Calculated results with some random noise added

approximate HSE06 run on cubic CaF2, defect pair of Y incorporated on the Ca sublattice and the F self-interstitial (remark: the host may rearrange around Y_Ca–F_i(-1)) finished: trap level E_t − E_v (0/-1) = 8.9 eV
approximate HSE06 run on α-quartz SiO2 [P3221], C on O's site next to interstitial Li finished: trap level E_t − E_v (0/-1) = 4.63 eV
approximate HSE06 run on alpha-Al2O3 [R-3c], Ga on Al's site next to Zr on Al's site finished: trap level E_t − E_v (+1/-1) = 6 eV
approximate HSE06 run on β-Si3N4 [P63/m], defect pair of O incorporated on the N sublattice and a N vacancy (remark: O_N–v_N(-2) has rearranged away from the named sites; the host may rearrange around O_N–v_N(-3)) finished: trap level E_t − E_v (-2/-3) = 4.89 eV
approximate HSE06 run on monoclinic ZrO2, defect pair of C incorporated on the O sublattice and Cl incorporated on the O sublattice (remark: a level of C_O–Cl_O may be missing) finished: trap level E_t − E_v (-1/-2) = 5.36 eV
approximate HSE06 run on cubic ZnS, defect pair of Al incorporated on the Zn sublattice and Al incorporated on the Zn sublattice finished: trap level E_t − E_v (+2/0) = 3.07 eV
approximate HSE06 run on monoclinic Ga2O3, defect pair of Mg incorporated on the Ga sublattice and H at an interstitial site finished: trap level E_t − E_v (+1/0) = 0.36 eV
approximate HSE06 run on C [Fd-3m], N on C's site next to Sn on C's site finished: trap level E_t − E_v (+1/0) = 3.72 eV